{"formula": "Ba2Lu(BO3)2Cl", "sg": "P2_1/m, monoclinic", "xc": "ML-r2SCAN", "non-SOC r2SCAN band gap [eV]": 4.84}
{"formula": "Y5IrLa4", "sg": "P4/mmm", "xc": "ML-r2SCAN", "absorption cross section per unit volume of a small sphere in water from 700 to 1350 nm [μm²/μm³]": 5.49}